These calculated values have been blurred a little, so none is exact

With approximate HSE06, we obtain for a Si–Sr defect pair (Si(Hf)–Sr(Hf)) in hafnium dioxide [Pca21] (remark: some electrons of Si_Hf–Sr_Hf(-4) may be the host's own) a transition level below conduction band (-2/-4) of 0.5 eV.